# Predictions of a model fitted to DFT for real and hypothetical materials

formula & space group & method & remark & result \\
\hline
La₃NiAl₂O₉ & P321 & ML-HSE06 & - & predicted VBM–CBM gap 1.33 eV \\
P63mc BeO(11-20) on P4bm Ba2TiSi2O8(100) & - & ML-r2SCAN+rVV10 with HSE06 band edges & - & VBO (BeO − Ba₂TiSi₂O₈) 0.45 eV \\
TiOs/GaN(000-1) Schottky junction & - & ML-r2SCAN with HSE06 band edges & this method failed a lab check & Schottky barrier to the conduction band 1.14 eV \\
GaPbI₄ & P4/m & ML-HSE06 & - & predicted VBM–CBM gap 2.89 eV \\
single-layer PtTe₂ in contact with Co(0001) & - & ML-r2SCAN+rVV10 with HSE06 band edges & this method failed a lab check & Schottky barrier to the conduction band 0.92 eV \\
TaSi₂V₈ & C2/m & ML-r²SCAN & - & plasma energy 2.35 eV \\
Ga₀.₉₃₇₅In₀.₀₆₂₅Sb/InP₀.₁₈₇₅As₀.₈₁₂₅ heterojunction grown on InAs₀.₉₃₇₅P₀.₀₆₂₅(001) & - & ML-HSE06+SOC & this method failed a lab check & CBO (InAs₀.₈₁₂₅P₀.₁₈₇₅ − In₀.₀₆₂₅Ga₀.₉₃₇₅Sb) -0.77 eV \\
Ag₅Hg₂In₅(SeO₄)₁₂ & P2 & ML-HSE06 & - & heat of formation -0.76 eV/atom \\
amorphous 50Bi₂O₃–31Ta₂O₅–19Al₂O₃ (mol%) & - & ML-r2SCAN with HSE06's shift & a learned potential made the glass; this method failed a lab check & predicted Tauc gap 3.89 eV \\
amorphous Fe₅₀Ni₂₂B₂₀Ba₈ & - & ML-r²SCAN & a learned potential made the glass; the modulus is about 15% above a fully relaxed glass's & E 100 GPa \\
amorphous Ge71Si18Zr11 oxynitride with 6% N & - & ML-r2SCAN+rVV10 & a learned potential made the glass & E 57 GPa \\
Sb(0001) on an Al-ended Ti₂AlN(0001) substrate & - & ML-r2SCAN+rVV10 & this method failed a lab check & interfacial cleavage energy 0.83 J m⁻² \\